Calculated results with some random noise added

A nearest-neighbor pair of a Ni interstitial and B on the Si site in silicon was studied in approximate HSE06, where its binding energy in the neutral charge state equals 0.74 eV. Lu on Hf's site next to N on O's site in baddeleyite-type HfO2 was studied in approximate HSE06, where its binding energy when E_F lies at mid-gap equals -0.11 eV. A missing Ga atom next to a V_N vacancy in wurtzite GaN (P63mc) was studied in approximate HSE06, where its energy gain upon v_Ga(-3) + v_N(+1) → v_Ga–v_N(-2) equals 3.02 eV. A pair made of a Si-on-C antisite and a vanadium dopant on a Si site in 4H-silicon carbide (P63mc) was studied in approximate HSE06, where its binding energy (positive if they attract) (Si_C(+1) + vanadium_Si(+1) + h⁺ → Si_C–vanadium_Si(+3)) equals 2.1 eV.